# Neural-network predictions (not calculations)

We ran ML-DFT (r2SCAN) on amorphous Sb15Ge26Si15Se44 (remark: a learned potential made the glass) and found that its ε(0) is 15.4.

When a-SiO₂/(Ca,Ho)Ox/a-HfO₂ (Ca:Ho = 50:50 in the interlayer) is calculated with ML-DFT (r2SCAN) (remark: a learned potential made the glass; this method failed a lab check; the HfO2 is largely crystalline), the threshold voltage shift is -0.639 V.

When Ir₄MnV₃(201) (space group Cmmm, no. 65) is calculated with ML-DFT (r2SCAN), the work function φ is 4.75 eV.

When amorphous Si₀.₄₉Hf₀.₂₈Nb₀.₁₆Ga₀.₀₇O₂.₀₄ is calculated with ML-r2SCAN+rVV10 (remark: a learned potential made the glass), the Young's modulus is 76 GPa.

We ran ML-r2SCAN+rVV10 on amorphous Hf₀.₆₈Si₀.₁₇Lu₀.₁₁Zr₀.₀₄O₁.₉₄ (remark: a learned potential made the glass) and found that its E_form is -3.60 eV per atom.

When Cd₂MgSe₃(100) (space group Imm2, no. 44) (from the bulk band edges) is calculated with ML-hybrid DFT (HSE06), the ionisation energy is 6.51 eV.

We ran ML-DFT (r2SCAN) on VSi3WN6 (space group P4/mmm) and found that its K0 is 131 GPa.

When InAs/In₀.₂₅Al₀.₂₅Ga₀.₅As₀.₅₆₂₅Sb₀.₄₃₇₅ on GaSb(001) is calculated with ML-HSE06 with spin–orbit coupling (remark: this method failed a lab check), the valence band offset (InAs relative to In₀.₂₅Al₀.₂₅Ga₀.₅As₀.₅₆₂₅Sb₀.₄₃₇₅) is -0.28 eV.

We ran ML-BEEF-vdW, on RPBE's structures on ZnGeAs₂(110) (space group I4̄2d, no. 122) and found that its E_ads of CO (BEEF-vdW) is -0.33 eV.

When VMoKO₆ (space group C2, no. 5) is calculated with ML-DFT (r2SCAN), the enthalpy of formation is -2.33 eV per atom.

When R-3m KLaS2(10-11) on R-3m LaCuO2(01-12), fit 2 is calculated with ML-r2SCAN+rVV10 (remark: this method failed a lab check), the ideal work of separation is 0.64 J/m².

We ran ML-hybrid DFT (HSE06) on a neutral O vacancy in ZnSnO3 (space group R-3) (O-rich) and found that its ΔEf is 3.99 eV.